Estimated by a model fitted to DFT

- monoclinic ZrO2, single Zr vacancy paired with the Sr-on-Zr substitution at nearest-neighbour distance: surrogate HSE06 binding energy (positive if they attract) (Sr_Zr(0) + v_Zr(0) → Sr_Zr–v_Zr(0)) 1.67 eV
- 4H-silicon carbide, Cu substitutional on Si complexed with the vanadium interstitial: ML-predicted HSE06 (remark: shallow levels aren't counted) transition level ε(+2/+1) measured down from the CBM 3 eV